ML MoS$_{2}$ supported on In(001) by ML-r2SCAN+rVV10 with HSE06 band edges (remark: this method failed a lab check) → Schottky barrier to the conduction band 0.3 eV
amorphous Si51Zr20Fe15B14 oxide by ML-r2SCAN+rVV10 (remark: a learned potential made the glass) → dens. 3.1 g/cc
cubic Ag$_{6}$PdNi$_{2}$ [Fm$\bar{3}$m, cubic] by ML-r2SCAN → plasma frequency 5.3 eV
ML phosphorene supported on VTe$_{2}$ by ML-r2SCAN+rVV10 → unrelaxed W$_{sep}$ 0.3 J m⁻²